Provenance: each value below was estimated by a machine-learned model emulating the named method, and none was calculated or measured. Some random noise has been added.

Result for one tin atom in place of a host Si atom at the junction of NiAl and Si (110) (remark: an idealized interface), estimated r2SCAN level, segregation energy (energy change on moving the dopant from inside the semiconductor to its most stable interface site): -0.40 eV.
The incremental binding energy (separate cluster and interstitial minus the combined complex, all neutral) that estimated HSE06 assigns to a single ruthenium interstitial attached to the dopant-decorated vacancy Se2V in diamond-cubic germanium (#227) is about 2.7 eV.
For Nb on Si's site next to Zr on Si's site in diamond cubic Si (Fd-3m), the pair binding energy (neutral defects, positive if bound) at the estimated HSE06 level of theory is 2.39 eV.
Estimated r2SCAN+rVV10 interfacial work of separation for the interface between Ag (111) and N-ended Ta2N (11-21) (ε-Fe2N structure) containing zirconium at 1/2 monolayer coverage (remark: this method has passed no lab check, and failed one on pairs that react): about 2.64 J/m^2.
In the case of interstitial nitrogen at the interface of Si (111) with an overlayer of Pt2Si (ThH2 type) (remark: an idealized interface), the energy of segregation (dopant at the optimal interface site minus dopant in the semiconductor) from estimated r2SCAN is -0.9 eV.
In this work, the segregation energy per atom (most stable interface position minus a position inside the semiconductor) for bismuth on a host lattice site at the plane of contact between IrSn2 (relaxed from COD 9009019) and Si (110) (remark: an idealized interface) at the estimated r2SCAN level is -1.60 eV.
Applied to sulfur substituting for Si at the interface between HfSn (relaxed from COD 2310242) and SiGe (110) (remark: an idealized interface), estimated r2SCAN gives the energy of segregation (dopant at the optimal interface site minus dopant in the semiconductor) as about -3.63 eV.
